Predictions of a model fitted to DFT for known or invented materials (not calculations):

compound  functional  remark  n-type Schottky barrier height [eV]
NiTe2–ML BiOBr interface  ML-r2SCAN+rVV10 with HSE06 band edges  this method failed a lab check  -0.15
Ta2Se–ML SnO interface  ML-r2SCAN+rVV10 with HSE06 band edges  this method failed a lab check  1.64
NbS2–ML h-BN interface  ML-r2SCAN+rVV10 with HSE06 band edges  this method failed a lab check  3.93
TiN (100)–ML GaSe interface  ML-r2SCAN+rVV10 with HSE06 band edges  this method failed a lab check  0.26
IrTe2–ML WSSe (Se side down) interface  ML-r2SCAN+rVV10 with HSE06 band edges  this method failed a lab check  1.45
monolayer PtSe2 on As(0001)  ML-r2SCAN+rVV10 with HSE06 band edges  this method failed a lab check  0.42
Tl (10-10)–ML BiOI interface  ML-r2SCAN+rVV10 with HSE06 band edges  this method failed a lab check  -0.54
Nb2CS2–ML GaTe interface  ML-r2SCAN+rVV10 with HSE06 band edges  this method failed a lab check  1.74
monolayer PtS2 on Td-MoTe2  ML-r2SCAN+rVV10 with HSE06 band edges  this method failed a lab check  0.71
ZrTe2–ML BiOBr interface  ML-r2SCAN+rVV10 with HSE06 band edges  this method failed a lab check  0.13
Ru (11-20)–ML GaSe interface  ML-r2SCAN+rVV10 with HSE06 band edges  this method failed a lab check  1.04
monolayer WSi2N4 on IrO2(110)  ML-r2SCAN+rVV10 with HSE06 band edges  this method failed a lab check  2.16
monolayer SnSe2 on Td-WTe2  ML-r2SCAN+rVV10 with HSE06 band edges  this method failed a lab check  0.21
Ag (111)–ML ZrS2 interface  ML-r2SCAN+rVV10 with HSE06 band edges  this method failed a lab check  0.29
NiAl (110)–ML GeS interface  ML-r2SCAN+rVV10 with HSE06 band edges  this method failed a lab check  1.15
PdTe2–ML phosphorene interface  ML-r2SCAN+rVV10 with HSE06 band edges  this method failed a lab check  0.79
ZrC (100)–ML ZrNCl interface  ML-r2SCAN+rVV10 with HSE06 band edges  this method failed a lab check  0.05
monolayer SnS2 on TiSe2  ML-r2SCAN+rVV10 with HSE06 band edges  this method failed a lab check  0.51
Bi (01-12)–ML PbI2 interface  ML-r2SCAN+rVV10 with HSE06 band edges  this method failed a lab check  -0.09
monolayer MoSe2 on TiN(100)  ML-r2SCAN+rVV10 with HSE06 band edges  this method failed a lab check  0.21
NiSi2 (110)–ML α-In2Se3 (octahedral In down) interface  ML-r2SCAN+rVV10 with HSE06 band edges  this method failed a lab check  -0.37
Pd (110)–ML MoS2 interface  ML-r2SCAN+rVV10 with HSE06 band edges  this method failed a lab check  0.91
Sb (0001)–ML SnSe interface  ML-r2SCAN+rVV10 with HSE06 band edges  this method failed a lab check  0.89
TiTe2–ML GaSe interface  ML-r2SCAN+rVV10 with HSE06 band edges  this method failed a lab check  1.58